Estimates, from a fitted model

For each compound: ML-estimated bandgap [electron volts]; ML-estimated volume per atom [Å³]; ML-estimated relative permittivity; ML-estimated coefficient of thermal conductivity [W/(m K)]
ZnInAsSe (R3m) is 1.2 25 11.8 5.7
CuSeO4 is 2.7 12.3 8.0 3.10
hexagonal Al0.86Ga0.14N (P63mc) is 5.5 10.6 9.3 25.2
Mg3Ag2(SnS4)2 is 2.2 22 12.0 1.06
Lu2Hf3Te3SO5 is 1.5 19.4 19.8 1.93
ZnIn4As4Se is 0.67 27 14.0 4.99
Ag2Au0.06Cu0.94SbS3 (P21/c) is 1.7 21 20.5 0.283
Cr2Ag2BiPS8 is 1.1 20 20.4 0.58
AgGa5S8 is 2.9 21 8.8 1.92
GePSe3 is 1.8 25 14.3 2.06
Cs2.7Mn0.3Nb2PSe11 is 1.4 31 10.0 0.67
PtSe1.98Te0.02 is 1.0 20 21.7 4.11
AuSnPS4 is 2.0 23 16.0 0.99
Sc4Ni(SbS5)2 is 1.1 21 22.6 1.57
Co0.15Ni0.85O is 3.7 9.3 11.9 12.4
CdOF is 4.0 12.9 9.9 3.12
NaYbTe2 is 1.5 31 13.6 1.26
Cu2GeSe0.86S2.14 is 1.5 19.4 12.9 1.53
Sb1.92As0.08O3 is 3.3 16.5 16.5 1.55
GaP15 is 1.3 21 10.2 5.7
Er3Al0.4Ga0.6S6 is 2.8 22 13.1 1.49
Rb3Yb(PO4)2 is 4.0 15.7 9.0 2.54
CeY3Ti3S12 is 1.0 21 34.1 0.90
La0.1Nd0.9AsS is 1.0 23 21.5 1.55
ZnAg2GeSe4 is 1.6 24 10.2 0.59
Li1.7Na0.3O is 6.3 9.0 8.4 6.9
tetragonal Rb1.56Ni0.6Ti7.4O16 (I4/m) is 2.5 12.3 26.5 1.99
trigonal NaScP2Se6 (P-31c) is 1.8 26 10.3 1.71
KBi3O5 is 2.8 18.3 20.6 1.45
Lu2Cd0.8Ca0.2O4 is 4.4 13.5 16.7 2.31
orthorhombic K0.8Rb0.2SnF3 (Pnma) is 4.3 19.3 10.0 0.91
GeSb is 0.63 26 20.5 17.5